Estimated by a model fitted to DFT

When Ge on Al's site next to K on Al's site in α-Al2O3 is calculated with ML-estimated HSE06, the binding energy evaluated at mid-gap is 1.24 eV.
When a nearest-neighbor pair of a Cu interstitial and F replacing an O atom in ferroelectric orthorhombic HfO2 is calculated with ML-predicted HSE06, the stabilization energy of the pair in F_O(+1) + Cu_i(+1) → F_O–Cu_i(+2) is -0.06 eV.
When the nearest-neighbour configuration of S on the C sublattice and one N atom in place of a host C atom in 3C-SiC is calculated with estimated HSE06, the binding energy with pair and constituents neutral is -0.11 eV.